A fitted model's guesses for possibly hypothetical materials:

ML-DFT (r2SCAN) run on Zr3GePN (P-3m1) finished: shear modulus = 87 GPa